| compound | space group | case | method | remark | result |
|---|---|---|---|---|---|
| Tl(0001) on V2O5(001) (shcherbinaite structure) | - | - | ML-r2SCAN+rVV10 with HSE06 band edges | - | φ_Bn 0.5 eV |
| amorphous Nb64Si23N8H5 (mass density 2.891 g cm⁻³) | - | - | ML-r2SCAN+rVV10 | a learned potential made the glass | modulus of elasticity in tension 239 GPa |
| amorphous Sb48Ga5Te40Se7 | - | - | an ML model of a learned potential | - | specific mass 5.9 g/cc |
| TaMn | Pm-3m, no. 221 | - | ML-r²SCAN | - | ΔE_f -0.1 eV atom⁻¹ |
| (2 1 1)-oriented BeAl2GeAs4 surface | I-42m, no. 121 | - | ML-r²SCAN | - | surface energy 1.0 J/m^2 |
| RbBePO4 | Pna21, no. 33 | - | ML-r²SCAN | - | electronic contribution to the dielectric constant 2.5 |
| interface of KTa0.5Nb0.5O3 with CaHfO3, (001) orientation, at the in-plane lattice constant of SrTiO3 | - | - | an ML model of a dielectric-dependent hybrid+SOC | this method failed a lab check | conduction band offset ΔE_c (positive if lower in KTa0.5Nb0.5O3) 3.2 eV |
| BaMo4O8(AsO4)2 | I-42m, no. 121 | niobium-on-molybdenum substitution | ML-HSE06 | further charges may be stable | (0/-1) defect level above the top of the valence band 2.2 eV |
| amorphous 76.8SiO2-8.1B2O3-15.1TiO2 (mol%) | - | - | ML-r2SCAN+rVV10 | a learned potential made the glass | modulus of elasticity in tension 55 GPa |
| P-31c Ti3O(0001) on R-3c AlF3(01-12) | - | - | ML-r2SCAN+rVV10 | this method failed a lab check | work per unit area to separate the interface into two free surfaces 1.5 J/m^2 |
| NiTl/ZrO2 stack | - | - | ML-r²SCAN | a learned potential made the glass; this method failed a lab check | effective work function (EWF) 4.0 eV |
| interface of CdZnO (Cd content 12.5%) with InAlN (In content 18.75%), (10−10) orientation, at the in-plane lattice constant of In0.25Al0.75N | - | - | ML-HSE06+SOC | this method failed a lab check | conduction band offset ΔE_c (positive if lower in Cd0.125Zn0.875O) 0.9 eV |